Machine-learning estimates, not calculations

alpha-quartz SiO2 [P3_221, No. 154], Sr–Zr defect pair (Sr_Si–Zr_Si)
functional: surrogate DFT-HSE06
binding energy E_b (Sr_Si¹⁺ + Zr_Si⁰ -> (Sr_Si-Zr_Si)¹⁺, positive = bound): 0.79 eV